Estimates from a network trained on simulations (not first-principles results).

ML-r2SCAN with HSE06 band edges predicts that B on Si's site in Bi2Si2O7 (space group P21/c) (in the growth that favours it most) (remark: further charges may be stable) has a formation energy with Fermi level in mid gap of 0.12 eV.
an ML model of a dielectric-dependent hybrid with spin–orbit coupling predicts that SrZrO3/YIn0.5Lu0.5O3 on BaSnO3(001) (remark: this method failed a lab check) has an electron barrier from the first layer into the second of 0.44 eV.
ML-r2SCAN+rVV10 predicts that orthorhombic La₂CuAlSe₄ (space group Cmcm) has a mean electron effective mass of 0.71 m_e.
ML-r2SCAN+rVV10 gives lithium(100) (Im-3m)/HgIn(01-12) (R-3m) (remark: this method failed a lab check) a work of separation of 1.52 J/m².